ML-r2SCAN + SOC gives CsRb3As4H16 in C2 a valence-band spin-splitting constant of 0.0921 eV Å. ML-r2SCAN + SOC predicts that triclinic C16H8F4I2N2O2 in #2 has a valence-band spin-splitting constant of 0.0000 eV Å.